Estimated by a model fitted to DFT

Compound; Method; Remark; Work of separation [J/m²]
cubic AgCl (110) covered by monoclinic LaTaO4 (001); ML-r2SCAN+rVV10; -; 1.04
hexagonal Ta2GaC (0001) covered by cubic ThTe (111); ML-r2SCAN+rVV10; -; 2.9
hexagonal MgTe (10-10) covered by orthorhombic Ni2Ge (101); ML-r2SCAN+rVV10; this method failed a lab check: work of separation; 1.26
Fm-3m YP(100) on P4/nmm SrTiN2(001); ML-r2SCAN+rVV10; this method failed a lab check: work of separation; 1.43
film of La (111) on GaPO4 (01−12) (berlinite type); ML-r2SCAN+rVV10; this method failed a lab check: a work of adhesion's change between two substrates; 2.46
tetragonal Bi2O2Te (103) covered by cubic NaBr (110); ML-r2SCAN+rVV10; -; 0.4
cubic Co2MnGe (111) covered by hexagonal NiSb (10-10); ML-r2SCAN+rVV10; -; 2.94
trigonal Ti6O (10-10) covered by cubic HoTl (110); ML-r2SCAN+rVV10; -; 2.89
cubic YRh2 (111) covered by hexagonal Ti2AlN (0001); ML-r2SCAN+rVV10; -; 3.7
rhombohedral RbHoSe2 (10-14) covered by cubic Si (111); ML-r2SCAN+rVV10; -; 0.97
tetragonal CuGaSe2 (110) covered by tetragonal RuO2 (100); ML-r2SCAN+rVV10; this method failed a lab check: work of separation; 0.8
cubic K2SnCl6 (110) covered by cubic RbBr (110); ML-r2SCAN+rVV10; -; 0.3
orthorhombic Cr3C2 (001) covered by cubic CuAu3 (100); ML-r2SCAN+rVV10; -; 3.71
cubic GeTe (100) covered by cubic ZnAl2O4 (100); ML-r2SCAN+rVV10; -; 1.26
cubic Al (110) covered by hexagonal TaSi2 (10-11); ML-r2SCAN+rVV10; -; 2.34
orthorhombic ZrSi (001) covered by trigonal Co2AlSi2 (01-11); ML-r2SCAN+rVV10; -; 2.72
monoclinic NbSb2 (20-1) covered by cubic PdCu3 (100); ML-r2SCAN+rVV10; -; 2.38
cubic Bi2Ru2O7 (110) covered by hexagonal NiAs (10-10); ML-r2SCAN+rVV10; -; 1.51
cubic ZnSe (111)A covered by cubic Rh (111); ML-r2SCAN+rVV10; this method failed a lab check: work of separation; 1.56
P63/mmc Ta3AlC2(0001) on Pmmn TaNi3(010); ML-r2SCAN+rVV10; -; 5.43
Ni(001) on V-ended V3Si(111) (A15 structure); ML-r2SCAN+rVV10; this method has passed no lab check, and failed one on pairs that react; 4.77
monoclinic LaNbO4 (22-1) covered by rhombohedral InSe (0001); ML-r2SCAN+rVV10; -; 0.41
Pm-3m ZrRh3(111) on P63/mmc V2AlC(0001); ML-r2SCAN+rVV10; -; 5.78
hexagonal SrAg5 (0001) covered by cubic PtIn2 (111); ML-r2SCAN+rVV10; -; 1.6